Estimates for ideal, clean interfaces

Formula, Method, Remark, Work of separation W_sep [J m⁻²]
Fd-3m LaRh2(100)/I4/mmm Ba2HfS4(001) junction, estimated r2SCAN+rVV10, this method failed a lab check: work of separation, 1.29
F-43m AlAs(111)B on P63mc PbI2(0001) [4H polytype], estimated r2SCAN+rVV10, -, 0.28
R-3m Pt2Te3(0001)/P4/nmm LaSF(001) junction, estimated r2SCAN+rVV10, this method failed a lab check: work of separation, 0.33
Fm-3m Co2FeGa(100) on Pm-3m Mg3NF3(100), estimated r2SCAN+rVV10, this method failed a lab check: work of separation, 2.24
Imma BaAg2(112) on P6/mmm LaGa2(10-12), estimated r2SCAN+rVV10, -, 1.48
I41/amd Sn(110)/P4/nmm ThOTe(001) junction, estimated r2SCAN+rVV10, this method failed a lab check: work of separation, 0.54
R-3m Bi4Se3(0001)/P-3m1 Sb2Te(0001) junction, estimated r2SCAN+rVV10, -, 0.48
I4/mmm WSi2(101)/Cmcm HfSi2(001) junction, estimated r2SCAN+rVV10, -, 2.87